# Estimates from a network trained on simulations

compound, symmetry, case, method, defect formation energy [eV]
AgPr2(CN2)2F3, "C2/c, monoclinic", "neutral V_{Pr} center, Pr-rich chemical potentials", ML-r2SCAN, 11.39
Au3P2, "Pnma, orthorhombic", "neutral V_{Au} center, Au-rich chemical potentials", ML-r2SCAN, 0.62
GaGe14Sb, "F-43m, cubic", "neutral V_{Ga} center, Ga-rich chemical potentials", ML-r²SCAN+rVV10, 2.29
Li2Pt3P, R-3m, "neutral Li vacancy, Li-rich", ML-r2SCAN, 1.63